| Crystal | Space group | Case | Functional | Result |
|---|---|---|---|---|
| intermetallic GdNiBi | P6_3/mmc | - | ML-r²SCAN | bulk modulus 84 GPa |
| HfTi3C4 | R-3m | neutral C vacancy, C-rich | ML-r²SCAN | formation energy 0.63 eV |